hydrogen in aluminum at 750 K | ML-r2SCAN | free energy of solute segregation to grain boundaries: -0.18 eV